Properties predicted by machine learning (not first-principles results).

[ML-r2SCAN, from the Fermi surface] cubic C2BiMgO6 (Fm-3m): mean plasma frequency = 2.29 eV
[ML-r2SCAN] orthorhombic ordered Sr0.5Ca0.5RhO3 (Imm2): plasma frequency = 1.92 eV
[ML-r2SCAN] BaPt2Ga2 (P4/nmm): plasma frequency = 4.37 eV
[ML-r2SCAN] hexagonal TmHf3B8Pd9Rh3 (P6/mmm): plasma frequency = 3.62 eV
[ML-r2SCAN] trigonal CuPt6Ni (P-31m): plasma frequency = 5.33 eV
[ML-r2SCAN] rhombohedral GaIn4Pd (R-3): plasma frequency = 5.66 eV
[ML-r2SCAN] orthorhombic Al5Ru6Mn (Cmmm): plasma frequency = 4.05 eV
[ML-r2SCAN] tetragonal GaMg2LaGe (I4mm): plasma frequency = 3.78 eV
[ML-r2SCAN] tetragonal AuSbP2 (I-42d): plasma frequency = 1.67 eV
[ML-r2SCAN] tetragonal Rh8Ni3Zn3Zr4 (P4/mmm): plasma frequency = 3.03 eV
[ML-r2SCAN] Pt6Pb2Si (P-62m): plasma frequency = 3.67 eV
[ML-r2SCAN] orthorhombic In15Au17Zr16 (Fmm2): plasma frequency = 1.90 eV
[ML-r2SCAN, from the Fermi surface] orthorhombic Hg8P3 (Ibam): mean plasma frequency = 3.28 eV
[ML-r2SCAN] monoclinic Ba4ZrY3 (C2/m): plasma energy in r2SCAN = 1.54 eV
[ML-r2SCAN] Mg16CuAg3Au4 (C2/m): plasma frequency = 5.76 eV
[ML-r2SCAN, from the Fermi surface] rhombohedral Ti5Mg2C3 (R-3m): mean plasma frequency = 3.03 eV